Estimated by a model fitted to DFT

compound, symmetry, case, method, result
wurtzite AlN, -, pair made of an arsenic-for-nitrogen substitution and a hafnium-for-aluminum substitution (As_N–Hf_Al), ML-estimated DFT-HSE06, binding energy (positive if they attract) (between neutral defects) 0.42 eV
hexagonal La2O3, P-3m1, Sn on La's site next to interstitial Cu, estimated DFT-HSE06, binding energy (positive if they attract) (between neutral defects) 2.5 eV
cubic BAs, "F4̄3m, No. 216", pair made of a silicon-for-boron substitution and a manganese interstitial (Si_B–Mnᵢ), ML-estimated DFT-HSE06, binding energy (positive if they attract) (Si_B(+1) + Mn_i(+1) → Si_B–Mn_i(+2)) -0.44 eV
zinc-blende GaAs, F-43m, O on As's site next to interstitial Fe, ML-estimated DFT-HSE06, binding energy (positive if they attract) (between neutral defects) 0.81 eV
monoclinic InGaZnO₄, "P2/m, No. 10", "pair made of a calcium-for-zinc substitution and a lithium interstitial (Ca_Zn–Liᵢ), an ordered alloy", ML-DFT-HSE06, binding energy (positive if they attract) (Ca_Zn(0) + Li_i(+1) → Ca_Zn–Li_i(+1)) 0.06 eV
wurtzite GaN, "P6₃mc, No. 186", pair made of a cadmium-for-gallium substitution and a vanadium interstitial, ML-estimated DFT-HSE06, binding energy (positive if they attract) (Fermi level at the valence band's top) 1.46 eV
monoclinic ZrO₂, "P2₁/c, No. 14", pair made of an indium-for-zirconium substitution and a tantalum-for-zirconium substitution (In_Zr–Ta_Zr), surrogate DFT-HSE06, binding energy (positive if they attract) (In_Zr(0) + Ta_Zr(+1) → In_Zr–Ta_Zr(+1)) 0.09 eV
zinc-blende ZnSe, "F4̄3m, No. 216", pair made of a lithium-for-zinc substitution and a silicon-for-zinc substitution (Li_Zn–Si_Zn), ML-estimated DFT-HSE06, binding energy (positive if they attract) (Li_Zn(-1) + Si_Zn(+2) → Li_Zn–Si_Zn(+1)) 0.84 eV